rhombohedral Sr8Ca18MgO27 in No. 166 | ML-DD-r²SCANH | predicted band gap: 6.61 eV
orthorhombic Mn2Ga4O9 in No. 18 | ML-DFT-HSE06 | predicted band gap: 2.87 eV
orthorhombic Gd2TeO6 in No. 19 | ML-DD-r²SCANH with spin-orbit coupling | predicted band gap: 6.30 eV
cubic Rb2TlAlF6 in No. 225 | ML-DFT-HSE06 | predicted band gap: 6.53 eV
trigonal NaLi2LaSb2 in No. 164 | ML-DFT-HSE06 | predicted band gap: 0.61 eV
triclinic Mg15Zn8SnSe16S8 in No. 1 | ML-DFT-HSE06 | predicted band gap: 2.14 eV
tetragonal MnCu9Si3S14 in No. 121 | ML-DFT-HSE06 | predicted band gap: 0.00 eV
KGd(SO4)2 in Cmce | ML-DFT-HSE06 | predicted band gap: 7.20 eV
NaErZr2MoO9 in Pmn21 | ML-DFT-HSE06 (remark: 4f levels left out) | predicted band gap: 3.60 eV
Rb3P in Fm-3m | ML-DFT-HSE06 | predicted band gap: 1.13 eV
RaCa3Ti4O12 in I4mm | ML-DFT-HSE06 | predicted band gap: 3.54 eV
trigonal YBiSnO6 in No. 163 | ML-DFT-HSE06 | predicted band gap: 3.28 eV
orthorhombic Rb2MgAs2 in No. 63 | ML-DFT-HSE06 | predicted band gap: 1.05 eV
orthorhombic PH13C16O7 in No. 23 | ML-DD-RSH-CAM with spin-orbit coupling | predicted band gap: 6.11 eV
Y6Ge2Te3Se in C2/m | ML-DFT-HSE06 | predicted band gap: 0.00 eV
rhombohedral Ba2Gd2MgSc2H4O9 in No. 146 | ML-G0W0 with spin-orbit coupling | predicted band gap: 5.83 eV